Surrogate-model predictions

ML-r2SCAN+U run on rhombohedral LiPbZrVO6(20-25) slab in R3, rhombohedral finished: ionization energy = 6.05 eV
ML-r2SCAN+rVV10 run on monoclinic K3GdI6(001) slab in C2, monoclinic finished: ionization energy = 6.17 eV
ML-GGA-PBEsol run on orthorhombic Na2TiO3(100) slab in Cmc21, orthorhombic finished: ionization energy = 4.92 eV
ML-r2SCAN+rVV10 run on monoclinic Si2O3I2(001) slab in C2/m, monoclinic finished: ionization energy = 6.36 eV
ML-r2SCAN+rVV10 run on Be2GeS4 in I-42m, (001) surface finished: ionization energy = 6.35 eV
ML-r2SCAN+rVV10 run on IrSbS in Pca21, (010) surface finished: ionization energy = 5.61 eV
ML-r²SCAN run on rhombohedral Cs2Y3BO4N2(0001) slab in R-3m, rhombohedral finished: ionization energy = 1.45 eV
ML-r²SCAN run on orthorhombic calcium sulfate (CaSO4) in Cmcm, orthorhombic, (010) face finished: ionization energy = 7.63 eV
ML-r²SCAN run on cubic praseodymium stannate (Pr2Sn2O7) in Im-3, cubic, (321) face (remark: 4f levels left out) finished: ionization energy = 5.59 eV
ML-r2SCAN+rVV10 run on tetragonal Li2SrSnSe4(100) slab in I-42m, tetragonal finished: ionization energy = 6.45 eV
ML-r²SCAN run on MnCdAg4Sn2Se4S4 in P-1, (010) surface finished: ionization energy = 5.69 eV
ML-r²SCAN run on orthorhombic AgRhTiO4(110) slab in Imma, orthorhombic finished: ionization energy = 5.05 eV
ML-GGA-PBEsol run on perovskite lanthanum tungsten nitride(01-12) slab finished: ionization energy = 4.57 eV
ML-r²SCAN run on KLi2BO3 in Pmmn, (111) surface finished: ionization energy = 3.93 eV
ML-r²SCAN run on monoclinic Mg7Mo8O30(O2) in C2, monoclinic, (001) face finished: ionization energy = 7.74 eV
ML-r²SCAN run on monoclinic K2HgSiTe4(100) slab in C2/c, monoclinic finished: ionization energy = 4.63 eV
ML-r²SCAN run on tetragonal Al4Zr3O12(100) slab in P4/nbm, tetragonal finished: ionization energy = 6.69 eV
ML-r2SCAN+rVV10 run on tetragonal Ra4Zr3O10(001) slab in I4/mmm, tetragonal finished: ionization energy = 3.80 eV
ML-r²SCAN run on tetragonal AgBaCuSiTe4(100) slab in I-4, tetragonal finished: ionization energy = 4.75 eV
ML-r²SCAN run on trigonal LiLuSe2(0001) slab in P-3m1, trigonal finished: ionization energy = 4.13 eV
ML-r²SCAN run on orthorhombic NaNbMoO6(010) slab in Pbcn, orthorhombic finished: ionization energy = 7.56 eV
ML-r²SCAN run on orthorhombic CsErMgSe3(010) slab in Cmcm, orthorhombic (remark: 4f levels left out) finished: ionization energy = 3.29 eV
ML-r2SCAN+U run on cubic SiNb2O4(111) slab in Fd-3m, cubic finished: ionization energy = 4.31 eV
ML-r²SCAN run on Na2PdS2 in Cmc21, (100) surface finished: ionization energy = 4.23 eV